# Learned estimates of DFT results for known or invented materials (not simulated directly)

monoclinic Mn$_3$(SbO$_4$)$_2$ [P2$_1$/c] | ML-r²SCAN+U | width of the largest phonon bandgap 44 1/cm
triclinic NaAgTeO$_4$ [P$\bar{1}$] | ML-r²SCAN+rVV10 | predicted minimum direct energy gap 0.93 eV